Neural-network predictions for real and hypothetical materials (not simulated directly):

junction between AlₓGa₁₋ₓN (x = 0.1875) and Mg₀.₂₅Cd₀.₂₅Zn₀.₅O, (10−10) orientation, at the in-plane lattice constant of AlN | ML-HSE06 + SOC (remark: this method failed a lab check) | conduction band offset ΔE_c (positive if lower in Al₀.₁₈₇₅Ga₀.₈₁₂₅N) -0.86 eV
TaOClBr₂(011) surface (space group No. 62) | ML-r²SCAN+rVV10 | γ_surf 0.14 J/m^2
Ca₆Fe₂Sn₇ (space group No. 12), neutral Fe vacancy (VFe), under iron-rich conditions | ML-DFT (r2SCAN) | energy of formation 0.09 eV
Cu₃Zn₂TaO₆ (space group No. 12) | ML-DFT (r2SCAN) | optical dielectric constant calculated with r2SCAN 5.72
In₆Te₂AsP₃(0001) surface (space group No. 164) | ML-r²SCAN+rVV10 | electron work function 4.97 eV
SrMg₂Ga₂N₄ (space group No. 8), for T = 300 K | ML-DFT (r2SCAN) | k_L (no isotope scattering) 9.0 W/(m K)
In0.3125Al0.6875As0.0625P0.9375/In0.1875Al0.8125P on GaAs(001) | ML-HSE06 + SOC (remark: this method failed a lab check) | conduction band offset ΔE_c (positive if lower in In₀.₃₁₂₅Al₀.₆₈₇₅As₀.₀₆₂₅P₀.₉₃₇₅) -0.14 eV
SrSi on top of AlN (0001) | ML-r²SCAN with HSE06 band edges (remark: this method failed a lab check) | Schottky barrier Φ_n 1.55 eV
In₃Te₄ (space group No. 166) | ML-r²SCAN, quasi-harmonic to first order | α_V/3 at 300 K (r2SCAN) 17.8 ×10⁻⁶ K⁻¹
YCu₂ on top of InAs (110) | ML-r²SCAN with HSE06 band edges (remark: this method failed a lab check) | Schottky barrier Φ_n -0.57 eV
amorphous InGeTeSe (atomic ratio In:Ge:Te:Se = 6:10:12:72) | ML-r²SCAN with HSE06's shift (remark: a learned potential made the glass; this method failed a lab check) | predicted Tauc optical gap 1.24 eV
Hf3Sc9Cu4N4 (space group P-42m) | ML-DFT (r2SCAN) | predicted E_g 0.00 eV